These calculated values have been blurred a little, so none is exact

Task: estimate the approximate HSE06 result for the (Al(Hf)–Ta(Hf)) defect complex in polar orthorhombic HfO2 (Pca2_1) (remark: some electrons of Al_Hf–Ta_Hf(-4) may be the host's own; Al_Hf–Ta_Hf(-4) may not be converged; some electrons of Ta_Hf(-3) may be the host's own).
Answer: complex binding energy (isolated defects minus complex) for Al(Hf)[-] + Ta(Hf)[3-] → (Al(Hf)–Ta(Hf))[4-] 0.09 eV

Q: What does approximate HSE06 give for P on Ge's site next to P on Ge's site in α-quartz GeO2 (P3121)?
A: The complex binding energy (isolated defects minus complex) for P(Ge)[+] + P(Ge)[+] → (P(Ge)–P(Ge))[2+] is -1.1 eV.

Task: estimate the approximate HSE06 result for the (Be(Si)–Sc(Si)) defect complex in 4H-SiC (P6_3mc) (remark: Be_Si–Sc_Si(+1) can rearrange into a lower defect; Be_Si–Sc_Si can rearrange into a lower defect).
Answer: complex binding energy (isolated defects minus complex) for p-type limit, EF = Ev 1.3 eV